Predictions of a model fitted to DFT for known or invented materials (not first-principles results)

At the ML-DFT (r2SCAN) level, the Mg–Ti antisite pair in MgTiO<sub>3</sub> (space group R-3) (charge: 0) shows a formation energy of a close antisite pair of 1.35 eV.

At the ML-r2SCAN+U level, the Mo–Ca antisite pair in Ca<sub>3</sub>Mo<sub>2</sub>O<sub>7</sub> (space group Cc) (charge: 0) shows a formation energy of a close antisite pair of 1.92 eV.

At the ML-DFT (r2SCAN) level, the Si–Zn antisite pair in O<sub>2</sub>Zn<sub>3</sub>Si (space group Fd-3m) (charge: 0) shows a formation energy of a close antisite pair of 1.22 eV.

At the ML-DFT (r2SCAN) level, the Hf–Ca antisite pair in Ca<sub>2</sub>Hf<sub>7</sub>O<sub>16</sub> (space group P-31m) (charge: 0) shows a formation energy of a close antisite pair of 1.66 eV.

According to ML-DFT (r2SCAN), the Au–Ge antisite pair in Sc<sub>3</sub>Au<sub>7</sub>Ge<sub>4</sub> (space group C2/m) (charge: 0) has a formation energy of a close antisite pair of 0.18 eV.

According to ML-DFT (r2SCAN), the In–Te antisite pair in In<sub>5</sub>Te (space group Cmmm) (charge: 0) has a formation energy of a close antisite pair of 0.30 eV.

According to ML-DFT (r2SCAN), Gd and W on each other's sites in Gd2WO6 (space group P42/mnm) (charge: 0) has a formation energy of a close antisite pair of 2.85 eV.

At the ML-DFT (r2SCAN) level, the F–S antisite pair in ScSF (space group P4/nmm) (charge: 0) shows a formation energy of a close antisite pair of 1.93 eV.

At the ML-DFT (r2SCAN) level, the La–N antisite pair in LaN<sub>2</sub> (space group Cmc2<sub>1</sub>) (charge: 0) shows a formation energy of a close antisite pair of 6.69 eV.

At the ML-DFT (r2SCAN) level, Au and Cu on each other's sites in CuAgAu6 (space group P4/mmm) (charge: 0) shows a formation energy of a close antisite pair of 0.06 eV.

At the ML-DFT (r2SCAN) level, the Hf–Y antisite pair in Y<sub>2</sub>Hf<sub>2</sub>O<sub>7</sub> (space group Fd-3m) (charge: 0) shows a formation energy of a close antisite pair of 1.52 eV.

According to ML-DFT (r2SCAN), the Pt–Ru antisite pair in Y<sub>4</sub>Ru<sub>3</sub>Pt (space group P4/mmm) (charge: 0) has a formation energy of a close antisite pair of -0.16 eV.

At the ML-DFT (r2SCAN) level, the Pd–Pt antisite pair in Pt<sub>2</sub>Pd<sub>5</sub> (space group C2/m) (charge: 0) shows a formation energy of a close antisite pair of 0.02 eV.

At the ML-DFT (r2SCAN) level, the Po–Ru antisite pair in Ru<sub>7</sub>PoO<sub>16</sub> (space group Immm) (charge: 0) shows a formation energy of a close antisite pair of 2.58 eV.

At the ML-DFT (r2SCAN) level, the Be–Ge antisite pair in BeGeP<sub>2</sub> (space group I-42d) (charge: 0) shows a formation energy of a close antisite pair of 0.93 eV.

According to ML-DFT (r2SCAN), Hf and Mg on each other's sites in MgHf2 (space group I4/mmm) (charge: 0) has a formation energy of a close antisite pair of 0.85 eV.